{"formula": "Y2RhGa intermetallic", "sg": "P21/m, no. 11", "xc": "ML-DFT (r2SCAN)", "transverse sound speed [km/s]": 1.70}